Output of a DFT surrogate for known or invented materials.

According to ML-r2SCAN+rVV10, AgMgSeI (space group R-3m) has an electron band mass of 0.236 m0.
At the ML-DFT (r2SCAN) level, Zn7Tl8CaK4F28 (space group I4/mmm) shows an electron band mass of 0.74 m0.
According to ML-DFT (r2SCAN), IrK2RbH6 (space group Fm-3m) has an electron band mass of 0.64 m0.
At the ML-DFT (r2SCAN) level, ZnSrTeO5 (space group C2/c) shows an electron band mass of 0.38 m0.
According to ML-r2SCAN+rVV10, ordered K0.25Rb0.75Cl (space group Cmmm) has an electron band mass of 0.43 m0.
At the ML-DFT (r2SCAN) level, SnBaTeO6 (space group P-31c) shows an electron band mass of 0.47 m0.
According to ML-DFT (r2SCAN), Ac2HPO2 (space group Pbcm) has an electron band mass of 0.64 m0.
According to ML-DFT (r2SCAN), Ac2O3 (space group C2/m) has an electron band mass of 0.61 m0.
According to ML-r2SCAN+rVV10, H10C8N6O3F2 (space group I4/mmm) has an electron band mass of 3.9 m0.
At the ML-r2SCAN+rVV10 level, Pr3SiBr5 (space group C2/m) shows an electron band mass of 1.01 m0.
At the ML-r2SCAN+rVV10 level, MnHf2Br8Cl4O3 (space group C222) shows an electron band mass of 4.1 m0.
According to ML-DFT (r2SCAN), LaTeF (space group P4/nmm) has an electron band mass of 0.40 m0.
At the ML-r2SCAN+rVV10 level, SiI2 (space group R-3m) shows an electron band mass of 0.34 m0.
According to ML-r2SCAN+U, TiNa2Br4 (space group Pbam) has an electron band mass of 10.9 m0.
According to ML-r2SCAN+rVV10, Th2Rb2O5 (space group P1) has an electron band mass of 0.64 m0.
At the ML-r2SCAN+rVV10 level, SrRb6Br8 (space group R-3) shows an electron band mass of 0.41 m0.
According to ML-r2SCAN+rVV10, Rb2MgAuAs (space group Cmcm) has an electron band mass of 0.36 m0.
According to ML-r2SCAN+U, Mn4Sr4Ge7O22 (space group Pmma) has an electron band mass of 0.41 m0.
At the ML-DFT (r2SCAN) level, BeYSiBO6 (space group P-1) shows an electron band mass of 2.44 m0.
According to ML-r2SCAN+rVV10, In2Cs3As3 (space group P21/m) has an electron band mass of 0.219 m0.
According to ML-r2SCAN+rVV10, BiNa4K3Br8 (space group P63mc) has an electron band mass of 0.91 m0.
According to ML-DFT (r2SCAN), SnCd2O4 (space group Imma) has an electron band mass of 0.199 m0.
According to ML-r2SCAN+rVV10, GaBiO3 (space group P63cm) has an electron band mass of 0.59 m0.
At the ML-DFT (r2SCAN) level, ordered In0.4Al0.6N (space group Pna21) shows an electron band mass of 0.260 m0.